Estimates, from a fitted model

Columns: ML-estimated longitudinal velocity [m/s]; ML-estimated Young's modulus [GPa]; ML-estimated highest phonon frequency [cm^-1]; ML-estimated bulk modulus B [GPa]
InNi2SbPd2 = 4442 121 238 140
Zn2SeO4 = 4209 59 820 53
Ti-Ir-Mo compound Ti1.7Ir0.3Mo3 = 5913 219 337 220
Ca2.99Eu0.2Mg0.01Fe1.8Si3O12 = 8272 213 957 160
Ba0.42Ni4Sb9.94Sn2.06 = 4200 107 220 79
TbCoSb (terbium cobalt antimonide) = 4357 129 221 100
Mg0.8568Sc0.2142Tl0.02Zn0.009Sr = 3661 28.6 213 23
Cs4GeO4 = 2889 26.2 690 30
Y3CdC2 (yttrium cadmium carbide) (#194) = 5352 124 471 90
CrSnTe3 (chromium tin telluride) = 2827 41.0 249 33
Mg2Ge0.273Si0.117Sn0.6Bi0.01 = 5336 84 266 47
LuNi0.9Co0.1Sb (F-43m) = 4459 151 211 110
Cu8Ni18P11 (copper nickel phosphide) = 5691 157 407 170
Cu2.96Ag0.04SbSe4 = 3945 58 218 62
Si3Ru2Br18 = 2117 14.0 498 10
NaSi2 (sodium silicide) (#62) = 5518 46.9 480 38
LaCoP (lanthanum cobalt phosphide) (#194) = 5003 122 352 100
Rb2TcI6 (rubidium technetium iodide) = 2103 16.0 202 13
TmMoSe4Cl = 3047 38.6 366 30
W0.8Na0.2Se1.96Te0.02 = 3053 55 321 48
AlMgTi2 = 6645 123 325 80
Hf6PdP2 (hafnium palladium phosphide) = 4591 207 316 150
CrSnS3 = 4236 63 371 46
Zr3GeC2 = 6939 282 600 180
La7BN8 = 5364 140 926 120
PbBr4 (lead bromide) = 1930 12.8 225 11
Na0.93Ca0.07Al1.09Si2.91O8 (#2) = 6563 90 1199 62
Tb3Fe3Co4 = 4249 99 256 100